Approximate values from a learned model for possibly hypothetical materials (not simulated directly).

With ML-DFT (LDA), we obtain for BiPd<sub>4</sub>La<sub>2</sub>As<sub>3</sub> [P-4m2] an estimated bandgap energy of 0.00 eV.